Surrogate-model predictions

- P6_3/mmc InGaO3(0001) deposited on R-3 ZnSnF6(01-12): estimated r2SCAN+rVV10 W_sep 0.91 J m-2
- Pm-3m Ti3InN(111) on Fm-3m Pd(110): estimated r2SCAN+rVV10 W_sep 4.63 J m-2
- I4/mmm WSi2(110) deposited on Cmcm TaB(010): estimated r2SCAN+rVV10 W_sep 5.08 J m-2
- P-3m1 CaO2H2(0001) deposited on P6_3mc InN(0001)A: estimated r2SCAN+rVV10 W_sep 0.59 J m-2